Surrogate-model predictions

- hexagonal LaCu2(0001)/cubic Mg2Sn(111) stack: surrogate r2SCAN+rVV10 (remark: this method failed a lab check: work of separation) work of separation 1.59 J/m²
- Pm-3m YZn(100) on P4mm PbTiO3(100): surrogate r2SCAN+rVV10 (remark: this method failed a lab check: work of separation) work of separation 2.69 J/m²
- cubic HfRu(111)/cubic HfO2(111) stack: surrogate r2SCAN+rVV10 (remark: this method failed a lab check: work of separation) work of separation 1.93 J/m²
- hexagonal NbN(10-10)/orthorhombic Pd7Se4(010) stack: surrogate r2SCAN+rVV10 work of separation 1.4 J/m²
- Cmcm TaB(111) on Fm-3m NaI(100): surrogate r2SCAN+rVV10 (remark: this method failed a lab check: work of separation) work of separation 0.67 J/m²
- hexagonal Ru(10-11)/cubic AgSbF6(110) stack: surrogate r2SCAN+rVV10 (remark: this method failed a lab check: work of separation) work of separation 1.19 J/m²
- tetragonal LaOCl(001)/cubic CsPbBr3(100) stack: surrogate r2SCAN+rVV10 work of separation 0.36 J/m²
- Fm-3m Co2FeAl(110) on Fm-3m Rh(111): surrogate r2SCAN+rVV10 work of separation 4.83 J/m²
- cubic Mo3Ga(111)/orthorhombic SrZnO2(001) stack: surrogate r2SCAN+rVV10 (remark: this method failed a lab check: work of separation) work of separation 2.4 J/m²
- tetragonal In(101)/W(110) [Pm-3n] stack: surrogate r2SCAN+rVV10 work of separation 3.2 J/m²
- cubic Cu(111)/cubic ScS(100) stack: surrogate r2SCAN+rVV10 work of separation 1.62 J/m²
- Ce(001) coating on wolframite-type MgWO4(010): surrogate r2SCAN+rVV10 (remark: this method failed a lab check: a work of adhesion's change between two substrates) work of separation 1.97 J/m²
- orthorhombic Ru5Si3(010)/rhombohedral RbHoS2(0001) stack: surrogate r2SCAN+rVV10 (remark: this method failed a lab check: work of separation) work of separation 0.42 J/m²
- P42/mnm V8N(110) on Pm-3m CuAu3(110): surrogate r2SCAN+rVV10 work of separation 4.43 J/m²
- Fm-3m DyH2(110) on Fd-3m ZrW2(110): surrogate r2SCAN+rVV10 work of separation 2.91 J/m²
- cubic Cu(111)/cubic YZn(100) stack: surrogate r2SCAN+rVV10 work of separation 2.97 J/m²